Machine-learning estimates, not calculations

formula & symmetry & case & method & remark & result \\
\hline
zinc blende GaSb & - & substitutional N on the Sb site neighboring a Ga vacancy & ML-estimated HSE06 hybrid DFT & shallow levels aren't counted & triple acceptor level (2-/3-) above Ev 0.39 eV \\
monoclinic O₂Zr & - & substitutional Ba on the Zr site neighboring substitutional Mn on the Zr site & surrogate HSE06 hybrid DFT & shallow levels aren't counted & double donor level (2+/+) above Ev 0.45 eV \\
2H-MoS₂ & P6₃/mmc, hexagonal & substitutional Ga on the Mo site neighboring substitutional Ga on the Mo site & surrogate HSE06 hybrid DFT & shallow levels aren't counted & transition level (3-/4-) above Ev 1.35 eV \\
polar orthorhombic HfO₂ & Pca2₁, orthorhombic & substitutional Mg on the Hf site neighboring an O interstitial & estimated HSE06 hybrid DFT & shallow levels aren't counted & donor level (+/0) above Ev 0.95 eV \\
MgO & Fm-3m & Ti on Mg's site next to interstitial vanadium (V, which isn't a vacancy) & ML-predicted HSE06 hybrid DFT & - & binding energy Eb for (Ti(Mg)-vanadiumᵢ)•••• from Ti(Mg)•• + vanadiumᵢ•• (positive means attraction) -1.46 eV \\
alpha-quartz O₂Si & P3₂21, trigonal & substitutional K on the Si site neighboring an interstitial Cu atom & surrogate HSE06 hybrid DFT & - & binding energy Eb for (K(Si)-Cuᵢ)•• from K(Si)• + Cuᵢ• (positive means attraction) 1.58 eV \\
beta-Si3N4 & P63/m & S on N's site next to Se on N's site & ML-predicted HSE06 hybrid DFT & shallow levels aren't counted & transition level (0/2-) below Ec 0.9 eV \\
wurtzite AlN & - & interstitial H atom neighboring an interstitial vanadium atom & ML-HSE06 hybrid DFT & shallow levels aren't counted & acceptor level (0/-) above Ev 5.01 eV \\
Si-I & - & interstitial Li atom neighboring an interstitial Li atom & ML-estimated HSE06 hybrid DFT & shallow levels aren't counted & transition level (2+/0) above Ev 0.96 eV \\
O₄SiZr & I4₁/amd, tetragonal & substitutional Fe on the Zr site neighboring a Si vacancy & estimated HSE06 hybrid DFT & - & binding energy Eb for (Fe(Zr)-V(Si))′′ from Fe(Zr)′ + V(Si)′ (positive means attraction) 0.27 eV \\
α-Al2O3 & R-3c & Ta on Al's site next to interstitial Cr & estimated HSE06 hybrid DFT & - & binding energy Eb for (Ta(Al)-Crᵢ)••••• from Ta(Al)•• + Crᵢ••• (positive means attraction) -2.1 eV \\
HfO₄Zr & Pc, monoclinic & substitutional In on the Zr site neighboring an O vacancy, ordered alloy & estimated HSE06 hybrid DFT & shallow levels aren't counted & triple acceptor level (2-/3-) above Ev 5.26 eV \\